P2/c ZnWO4(010) on Pm-3m BaSnO3(100) by ML-r2SCAN+rVV10 with HSE06 band edges -> barrier height for holes going from the film to the substrate -1.16 eV
Fm-3m LiH(100) on F-43m AlP(110) by ML-r2SCAN+rVV10 with HSE06 band edges -> barrier height for holes going from the film to the substrate -1.01 eV
SrBr2 (001) with a ZnGeP2 (101) overlayer by ML-r2SCAN+rVV10 with HSE06 band edges -> barrier height for holes going from the film to the substrate 2.12 eV
R-3m Sb2Te3(0001) on P42/mnm SnO2(100) by ML-r2SCAN+rVV10 with HSE06 band edges -> barrier height for holes going from the film to the substrate 3.39 eV
cubic ZrO2 (110) with a TeO2 (110) overlayer, coincidence cell 2 by ML-r2SCAN+rVV10 with HSE06 band edges -> barrier height for holes going from the film to the substrate 0.59 eV
monoclinic Ga2O3 (100) with a BaZnO2 (01-12) overlayer by ML-r2SCAN+rVV10 with HSE06 band edges -> barrier height for holes going from the film to the substrate 1.25 eV
Sr3Sn2O7 (100) with a CuCl (100) overlayer by ML-r2SCAN+rVV10 with HSE06 band edges -> barrier height for holes going from the film to the substrate 2.01 eV
GaF3 (0001) with a K2O (111) overlayer by ML-r2SCAN+rVV10 with HSE06 band edges -> barrier height for holes going from the film to the substrate 6.10 eV
P-3m1 Rb2PtC2(11-20) on Fd-3m Ge(110) by ML-r2SCAN+rVV10 with HSE06 band edges -> barrier height for holes going from the film to the substrate -0.81 eV
GaAs (100) with an YOF (01-12) overlayer by ML-r2SCAN+rVV10 with HSE06 band edges -> barrier height for holes going from the film to the substrate -4.03 eV
BaHI (001) with a GaSe (0001) (P63/mmc) overlayer by ML-r2SCAN+rVV10 with HSE06 band edges -> barrier height for holes going from the film to the substrate 0.68 eV
GeSb2Te4 (0001) with a RbSmS2 (10-14) overlayer by ML-r2SCAN+rVV10 with HSE06 band edges (remark: 4f levels left out) -> barrier height for holes going from the film to the substrate -0.77 eV